Estimated by a model fitted to DFT

At the ML-DFT (r2SCAN) level, vacancy-mediated C diffusion on the Al sublattice in corundum alumina (-2 charge state) shows a migration barrier of 2.36 eV.